Machine-learning estimates, not calculations

ML-predicted r2SCAN+rVV10 predicts that a film of delafossite PtCoO2(01-12) on monoclinic CuAl(11-2) has an ideal work of separation (W_sep) of 2.6 J m-2. ML-predicted r2SCAN+rVV10 gives a film of orthorhombic MgSiN2(100) on rhombohedral CaCN2(11-20) an ideal work of separation (W_sep) of 1.3 J m-2. ML-predicted r2SCAN+rVV10 predicts that a film of hexagonal PdTe(10-11) on orthorhombic V2MoO8(010) (remark: this method failed a lab check: work of separation) has an ideal work of separation (W_sep) of 0.7 J m-2. ML-predicted r2SCAN+rVV10 predicts that Pm-3m PaIr3(100) on I-42d ZnSiAs2(110) (remark: this method failed a lab check: work of separation) has an ideal work of separation (W_sep) of 3.4 J m-2.